Machine-learning estimates for known or invented materials

We ran ML-r2SCAN+rVV10 on amorphous ZrO2-MgO-TiO2 (molar ratio 72:18:10) (remark: a learned potential made the glass) and found that its formation energy per atom is -3.54 eV per atom.
When amorphous ZrO2-TiO2-Ta2O5 (molar ratio 63.8:28.1:8.1) is calculated with ML-r2SCAN+rVV10 (remark: a learned potential made the glass), the formation energy per atom is -3.48 eV per atom.